- intermetallic Hf2ZnGa3 (Pm, No. 6), (11-3) surface plane: ML-DFT (r2SCAN) γ_surf 1.49 J/m2
- rhodium boride Rh7B3 (P63mc, No. 186), (11-22) surface plane: ML-DFT (r2SCAN) γ_surf 2.25 J/m2
- intermetallic Hf2NbPt3Zn3 (Pnma, No. 62), (110) surface plane: ML-DFT (r2SCAN) γ_surf 1.76 J/m2
- intermetallic AuAg4 (I4/m, No. 87), (123) surface plane: ML-DFT (r2SCAN) γ_surf 1.00 J/m2
- Cr2CN (C2/m, No. 12), (010) surface plane: ML-DFT-PBEsol γ_surf 2.49 J/m2
- BaPt2Ga2 (P21/c), (110) surface: ML-DFT (r2SCAN) γ_surf 0.86 J/m2
- intermetallic ScMnCo2Ni2 (P21/m, No. 11), (201) surface plane: ML-DFT (r2SCAN) γ_surf 2.13 J/m2
- tantalum nickel arsenide TaNiAs (Pnma, No. 62), (100) surface plane: ML-DFT (r2SCAN) γ_surf 1.62 J/m2
- sodium thiochromite (P63mc, No. 186), (10-10) surface plane: ML-DFT (r2SCAN) γ_surf 0.76 J/m2
- Ca2Ga2GeO7 (P21, No. 4), (001) surface plane: ML-DFT (r2SCAN) γ_surf 1.15 J/m2
- Mg4Ga4CuPdAu3 (P1, No. 1), (1-10) surface plane: ML-DFT (r2SCAN) γ_surf 0.98 J/m2
- RhGaGe (F-43m), (111) surface: ML-DFT (r2SCAN) γ_surf 0.92 J/m2